Machine-learning estimates, not calculations

compound  space group  system  functional  result
diamond cubic Si  Fd-3m  Ni on Si's site next to interstitial Cr  ML-estimated HSE06  association energy for Fermi energy at mid-gap (positive = bound) 1.13 eV
α-quartz GeO2  P3121  Se on O's site next to Ti on Ge's site  ML-predicted HSE06  association energy for (Se(O)–Ti(Ge))[+1] from Se(O)[+1] + Ti(Ge)[0] (positive = bound) 0.3 eV
rutile titanium dioxide  -  defect pair of an interstitial H atom and a Be-on-Ti substitution  ML-estimated HSE06  association energy for (Be(Ti)–H(i))[-2] from Be(Ti)[-2] + H(i)[0] (positive = bound) 0.29 eV
θ-aluminum oxide  -  defect pair of an interstitial Li atom and a F-on-O substitution  ML-predicted HSE06  association energy for neutral defects (positive = bound) 2.16 eV
4H-silicon carbide  P63mc  defect pair of a Bi-on-C substitution and a B-on-Si substitution  ML-predicted HSE06  association energy for Fermi energy at the valence band edge (positive = bound) 2.42 eV
aluminum arsenide (AlAs)  -  defect pair of an interstitial F atom and a W-on-Al substitution  surrogate HSE06  association energy for Fermi energy at the valence band edge (positive = bound) -0.02 eV
gallium nitride (GaN)  -  defect pair of a Si-on-N substitution and a Li-on-Ga substitution  ML-estimated HSE06  association energy for (Li(Ga)–Si(N))[-1] from Li(Ga)[-1] + Si(N)[0] (positive = bound) 1.96 eV
2H-tungsten diselenide  P63/mmc  defect pair of an interstitial F atom and a Hf-on-W substitution  estimated HSE06  association energy for (Hf(W)–F(i))[-1] from Hf(W)[0] + F(i)[-1] (positive = bound) 0.45 eV
aluminum nitride (AlN)  -  defect pair of an interstitial vanadium atom and a Sn-on-Al substitution  ML-predicted HSE06  association energy for Fermi energy at the valence band edge (positive = bound) -1.57 eV
c-indium(III) oxide  -  defect pair of a C-on-In substitution and an As-on-O substitution  ML-HSE06  association energy for Fermi energy at the conduction band edge (positive = bound) 2.43 eV
hafnia (HfO2)  Pca21  defect pair of a Mg-on-Hf substitution and an In-on-Hf substitution  ML-predicted HSE06  association energy for neutral defects (positive = bound) 0.99 eV
monoclinic zirconium dioxide  -  defect pair of a Ga-on-Zr substitution and a Ba-on-Zr substitution  ML-predicted HSE06  association energy for neutral defects (positive = bound) 1.72 eV
ordered Hf0.5Zr0.5O2  Pc  defect pair of a B-on-Hf substitution and an Al-on-Hf substitution, an ordered alloy  ML-estimated HSE06  association energy for (Al(Hf)–B(Hf))[-4] from Al(Hf)[-1] + B(Hf)[-3] (positive = bound) 0.13 eV
zincblende Si0.5Ge0.5  -  defect pair of an interstitial Co atom and an Au-on-Ge substitution, an ordered alloy  ML-estimated HSE06  association energy for neutral defects (positive = bound) 1.55 eV
IGZO (InGaZnO4)  P2/m  defect pair of a native O interstitial and a Na-on-In substitution, an ordered alloy  ML-estimated HSE06  association energy for (Na(In)–O(i))[0] from Na(In)[-1] + O(i)[+1] (positive = bound) 1.57 eV
tetragonal STO  I4/mcm  defect pair of a Zr-on-Sr substitution and a S-on-O substitution  surrogate HSE06  association energy for (S(O)–Zr(Sr))[+2] from S(O)[0] + Zr(Sr)[+2] (positive = bound) 0.27 eV
rhombohedral perovskite LAO  -  defect pair of a Re-on-Al substitution and a B-on-La substitution  ML-HSE06  association energy for (B(La)–Re(Al))[0] from B(La)[0] + Re(Al)[0] (positive = bound) 1.02 eV
monoclinic gallium(III) oxide  -  defect pair of an interstitial F atom and a S-on-O substitution  ML-predicted HSE06  association energy for Fermi energy at the conduction band edge (positive = bound) 0.25 eV
β-silicon nitride  -  defect pair of a Ca-on-Si substitution and a B-on-Si substitution  surrogate HSE06  association energy for (B(Si)–Ca(Si))[-2] from B(Si)[-1] + Ca(Si)[-1] (positive = bound) 0.4 eV
cubic Sc2O3  Ia-3  interstitial Be next to interstitial Sc  ML-predicted HSE06  association energy for (Be(i)–Sc(i))[-1] from Be(i)[0] + Sc(i)[-1] (positive = bound) 1.5 eV
CuAu-I ordered InGaAs2  P-4m2  Ta on Ga's site next to Te on As's site, an ordered alloy  surrogate HSE06  association energy for (Ta(Ga)–Te(As))[+1] from Ta(Ga)[0] + Te(As)[+1] (positive = bound) 0.24 eV
diamond (carbon)  -  defect pair of Te at a substitutional site and As at a substitutional site  ML-estimated HSE06  association energy for (As(C)–Te(C))[0] from As(C)[0] + Te(C)[0] (positive = bound) 0.99 eV
gallium arsenide (GaAs)  -  defect pair of a vacancy on the Ga sublattice and a Ti-on-Ga substitution  surrogate HSE06  association energy for (Ti(Ga)–V(Ga))[-1] from Ti(Ga)[+1] + V(Ga)[-2] (positive = bound) 0.81 eV
zinc oxide (ZnO)  -  defect pair of an interstitial K atom and an interstitial Cr atom  surrogate HSE06  association energy for (Cr(i)–K(i))[+4] from Cr(i)[+3] + K(i)[+1] (positive = bound) -1.18 eV